Within ML-r2SCAN+rVV10, SrSnBi2 (space group Cmcm) is found to have an unscreened plasma frequency of 4.31 eV. V4BTe8 (space group Pbam) was studied in ML-r2SCAN+rVV10, where its unscreened plasma frequency equals 1.07 eV.